# Approximate values from a learned model for materials that may not exist

[ML-r²SCAN+rVV10] a-Al₀.₇₇Nb₀.₁₃Ti₀.₁O₁.₆₈ (remark: a learned potential made the glass): density ρ = 3.60 g cm⁻³
[ML-HSE06 + spin-orbit coupling] In₀.₀₆₂₅Al₀.₉₃₇₅As₀.₅P₀.₅/AlPSb (Sb content 43.75%) heterostructure on AlAs₀.₁₂₅P₀.₈₇₅(001) (remark: this method failed a lab check): band offset VBM(In₀.₀₆₂₅Al₀.₉₃₇₅As₀.₅P₀.₅) − VBM(AlP₀.₅₆₂₅Sb₀.₄₃₇₅) = -0.89 eV
[ML-r²SCAN+rVV10] orthorhombic MgGe₂Ga₂ [#36]: shear modulus of elasticity = 29.6 GPa
[ML-DFT (r2SCAN)] Ag3RuS8 [P1]: predicted band gap = 0.00 eV
[ML-DFT (r2SCAN)] LaAsO4 [Pbcn]: formation energy from the elements = -2.55 eV per atom
[ML-r²SCAN+rVV10 with HSE06 band edges] rhombohedral NaYS₂(0001) deposited on rhombohedral AlF₃(01-12): band offset VBM(NaYS₂) − VBM(AlF₃) = 7.04 eV
[ML-hybrid DFT (HSE06)] monoclinic GdWN₃ [#11]: predicted band gap = 2.33 eV
[ML-r²SCAN+rVV10] a-Ti₀.₇₄La₀.₂₆O₁.₈₇ (remark: a learned potential made the glass): energy of formation = -3.49 eV per atom
[ML-DFT (r2SCAN)] Cu2AuPSe4 [I-42m]: predicted band gap = 0.08 eV
[ML-r²SCAN+U] triclinic Cs₂Mo₂O₇ [#2]: compression modulus = 22.2 GPa
[ML-r²SCAN+rVV10] monoclinic Na₃Ge₂TaSe₆ [#12]: valence-band hole effective mass = 0.42 m₀
[ML-DFT (r2SCAN)] monoclinic GaSiO₃ [#4]: valence-band hole effective mass = 4.7 m₀
[ML-DFT (r2SCAN)] Fe4Zn11Pd [P-42m]: predicted band gap = 0.00 eV
[ML-DFT (r2SCAN)] rhombohedral V₂Pt₂C [#166]: plasma frequency = 5.23 eV
[ML-DFT (r2SCAN)] orthorhombic Cd(SeH)Br [#31]: electron effective mass = 0.245 m₀
[ML-r²SCAN with HSE06 band edges] Ge7Si25 [P1], As on Ge's site, in the growth that favours it most (remark: further charges may be stable): formation energy (E_F = E_g/2) = 0.39 eV